Surrogate-model predictions (not calculations).

| crystal | space group | case | functional | result |
|---|---|---|---|---|
| HfZr₂C₃ | P3̄m1 | (011̄2) face | ML-RPBE | CO adsorption energy (RPBE) -1.20 eV |
| Mg₃SnP₂Se₂ | P4/mmm | (100) face | ML-RPBE | oxygen adsorption energy calculated with the RPBE functional -0.06 eV |
| Na₃Ca₂ZrO₆ | C2/m | (100) face | ML-DFT-r2SCAN | DFT-r2SCAN CO adsorption energy -1.56 eV |
| Ba₂Au₂Bi₃ | C2/m | (010) face | ML-RPBE | fluorine adsorption energy calculated with the RPBE functional -1.40 eV |